Machine-learning estimates, not calculations

ML-r²SCAN+rVV10 gives Im-3m Mo(110) on P-3m1 ZrTe2(0001) a work of separation of 1.64 J/m². ML-r²SCAN+rVV10 predicts that orthorhombic Ag$_{2}$SO$_{4}$(001) covered by cubic BaZrO$_{3}$(100) has a work of separation of 1.09 J/m². ML-r²SCAN+rVV10 gives rhombohedral SrZrN$_{2}$(10$\bar{1}$4) covered by orthorhombic InOF(011) a work of separation of 1.54 J/m². ML-r²SCAN+rVV10 predicts that orthorhombic Rb$_{2}$ZnCl$_{4}$(001) covered by cubic Co$_{2}$MnSi(110) (remark: this method failed a lab check: work of separation) has a work of separation of 0.42 J/m².